Output of a DFT surrogate for possibly hypothetical materials.

Calculations on amorphous Ge$_{27}$Te$_{55}$S$_{18}$ with ML-r2SCAN with HSE06's shift (remark: a learned potential made the glass; this method failed a lab check) yield a predicted Tauc bandgap E$_g$ of 0.71 eV.